{"compound": "InAlAs (In fraction 0.1875)/InP heterojunction on a (001) GaAs substrate", "method": "ML-HSE06 with spin–orbit coupling", "remark": "this method failed a lab check", "valence-band offset (In₀.₁₈₇₅Al₀.₈₁₂₅As minus InP) [eV]": -0.05}
{"compound": "In0.75Ga0.25P0.9375Sb0.0625/InAs on GaSb(001)", "method": "ML-HSE06 with spin–orbit coupling", "remark": "this method failed a lab check", "valence-band offset (In₀.₇₅Ga₀.₂₅P₀.₉₃₇₅Sb₀.₀₆₂₅ minus InAs) [eV]": -0.02}
{"compound": "MgS0.1875Se0.8125/Al0.9375Ga0.0625As0.375Sb0.625 on InP(001)", "method": "ML-HSE06 with spin–orbit coupling", "remark": "this method failed a lab check", "valence-band offset (MgS₀.₁₈₇₅Se₀.₈₁₂₅ minus Al₀.₉₃₇₅Ga₀.₀₆₂₅As₀.₃₇₅Sb₀.₆₂₅) [eV]": -2.22}
{"compound": "Zn₀.₆₈₇₅Cd₀.₃₁₂₅S₀.₈₁₂₅Te₀.₁₈₇₅/AlAsP (P fraction 0.25) heterojunction on a (001) InP substrate", "method": "ML-HSE06 with spin–orbit coupling", "remark": "this method failed a lab check", "valence-band offset (Zn₀.₆₈₇₅Cd₀.₃₁₂₅S₀.₈₁₂₅Te₀.₁₈₇₅ minus AlAs₀.₇₅P₀.₂₅) [eV]": -0.36}
{"compound": "AlAs0.75P0.25/In0.6875Ga0.3125P on GaP(001)", "method": "ML-HSE06 with spin–orbit coupling", "remark": "this method failed a lab check", "valence-band offset (AlAs₀.₇₅P₀.₂₅ minus In₀.₆₈₇₅Ga₀.₃₁₂₅P) [eV]": -0.28}
{"compound": "AlAsSb (Sb fraction 0.25)/InAsSb (Sb fraction 0.125) heterojunction on a (001) GaSb substrate", "method": "ML-HSE06 with spin–orbit coupling", "remark": "this method failed a lab check", "valence-band offset (AlAs₀.₇₅Sb₀.₂₅ minus InAs₀.₈₇₅Sb₀.₁₂₅) [eV]": -0.16}
{"compound": "GaAsSb (Sb fraction 0.6875)/In₀.₀₆₂₅Al₀.₉₃₇₅As₀.₃₇₅Sb₀.₆₂₅ heterojunction on a (001) GaSb substrate", "method": "ML-HSE06 with spin–orbit coupling", "remark": "this method failed a lab check", "valence-band offset (GaAs₀.₃₁₂₅Sb₀.₆₈₇₅ minus In₀.₀₆₂₅Al₀.₉₃₇₅As₀.₃₇₅Sb₀.₆₂₅) [eV]": 0.49}
{"compound": "InGaAs (In fraction 0.375)/Zn₀.₁₈₇₅Cd₀.₃₁₂₅Mg₀.₅Se heterojunction on a (001) AlAs substrate", "method": "ML-HSE06 with spin–orbit coupling", "remark": "this method failed a lab check", "valence-band offset (In₀.₃₇₅Ga₀.₆₂₅As minus Zn₀.₁₈₇₅Cd₀.₃₁₂₅Mg₀.₅Se) [eV]": 1.31}